Output of a DFT surrogate for known or invented materials (not calculations):

When Sr2Mn(OH)6 (P21/c) is calculated with ML-r2SCAN+U, with HSE06's ε∞, the total (electronic + ionic) dielectric constant is 13.